Please note that all values here are machine-learned estimates of the indicated method's results, not actual calculations or measurements. Some random noise has been added.

In the case of Be on the Ge sublattice at the interface of Ge(111) with an overlayer of YPt₃ (remark: an idealized interface), the interfacial dopant segregation energy from ML-estimated r2SCAN is -0.5 eV.
Note that the ML-estimated HSE06 binding energy (positive if they attract) (between neutral defects) for the Te_C–Mn_i complex in diamond (C) is 0.96 eV.
Density functional theory with ML-estimated HSE06 puts the binding energy (positive if they attract) (between neutral defects) for zirconium at the gallium position neighboring gold at the gallium position in beta-Ga$_2$O$_3$ (#12) at 2.5 eV.
The value we adopt for the ML-estimated r2SCAN relaxed work of separation (cost per unit area of detaching the film, with the impurity on the more favourable face) of the W(110)/rhombohedral perovskite-structured LaAlO₃(112̄0) stack with N at 0.83 monolayer coverage between the layers (remark: not checked against measurements) is 0.8 J m-2.
For As on Si's site next to Mn on Si's site in diamond cubic Si (Fd-3m), the complex binding energy (neutral pair from neutral constituents, energy cost of separating the pair) at the ML-estimated HSE06 level of theory is 2.12 eV.
Here the dopant segregation energy for Pt₃Ga (relaxed from COD 1523390) on Si(100) with the N interstitial at the interface (remark: an idealized interface) is given by ML-estimated r2SCAN as -1.33 eV.
The ML-estimated r2SCAN+rVV10 value of the relaxed separation work (lower of the values for leaving the impurity on the film or on the substrate) for lithium niobate-structured LiTaO₃(101̄0) coated with Pt(001), with 13.5 atoms/nm² of S at the boundary (remark: this method failed a lab check: a work of adhesion's change between two substrates) is about 0.30 J m-2.
Our ML-estimated HSE06 estimate of the complex binding energy (positive = bound) for neutral defects for a Mn atom occupying a Ge lattice site paired with a Sr atom occupying a Si lattice site (MnGe–SrSi) in zincblende Si₀.₅Ge₀.₅ (long-range-ordered alloy) is 2.22 eV.
